In place of calculations or measurements, all entries below give a machine-learned model's estimate of what the named method would yield. Some random noise has been added.

The estimated r2SCAN result for the relaxed separation work (lower of the values for leaving the impurity on the film or on the substrate) of an overlayer of Cd(0001) on HfC(001) (rock salt structure) with Cl at a coverage of 1/4 ML at the buried interface (remark: not checked against measurements) is 0.97 J/m².
The estimated r2SCAN number for the dopant segregation energy of a single Hf interstitial at the boundary between SiGe(001) and a film of VIr (remark: an idealized interface) is -3.78 eV.
Checked the estimated r2SCAN work of separation for the Sn(100)/tugarinovite-type MoO2(100) interface after the addition of 7.3 S atoms per square nanometre (remark: not checked against measurements) and got 0.7 J/m2.
Estimated HSE06 predicts the defect binding energy (pair and separate parts all uncharged, positive means bound) for P at a site normally held by O and a single Na atom replacing Ga side by side in β-Ga2O3 to be 2.3 eV.
Note on an interstitial S atom where Sr (fcc) meets Si(001) (remark: an idealized interface): energy of segregation (dopant at the optimal interface site minus dopant in the semiconductor) with estimated r2SCAN is -6.4 eV.
